Values estimated by a neural network for possibly hypothetical materials.

Mg5Sc6In4Se8S12 [P21] by ML-HSE06+D3 -> estimated band-gap energy (incl. SOC) 2.5 eV